Surrogate-model predictions

Calculations on a nearest-neighbor pair of an extra, interstitial carbon atom and a vacant hafnium site in hafnon, HfSiO4 with estimated HSE06 (remark: shallow levels aren't counted) yield a transition level for -2/-3 relative to the VBM of 4.53 eV.
Calculations on the As_Ti-Sn_Ti pair in rutile TiO2 with surrogate HSE06 yield a Fermi-level-dependent binding energy at mid-gap of 0 eV.
With surrogate HSE06, we obtain for a complex of a N_O substitution and interstitial Cl in monoclinic ZrO2 in P21/c a neutral binding energy of 1.76 eV.
Calculations on a complex of Zn on the Si sublattice and one Mg atom in place of a host Si atom at nearest-neighbour separation in α-quartz SiO2 with ML-HSE06 (remark: shallow levels aren't counted) yield a -1/-2 level, VBM-referenced of 3.63 eV.
Calculations on Sb(Ge) diffusing via V(Ge) carrying total charge -1 in Ge in Fd-3m (diamond-cubic) with ML-estimated r2SCAN yield a kinetic barrier to long-range diffusion of 1.01 eV.
With ML-HSE06, we obtain for the Si_Zn-Cr_i pair in sphalerite ZnTe (remark: shallow levels aren't counted) a +3/+2 level relative to the VBM of 0.07 eV.
With estimated HSE06, we obtain for the O-on-In substitution and the Mg-on-In substitution side by side in bixbyite In2O3 a binding energy of the +2 complex of 1.01 eV.
Calculations on the +1 state of the Cr interstitial in bulk 2H-WSe2 with estimated r2SCAN yield an activation energy for migration of 0.92 eV.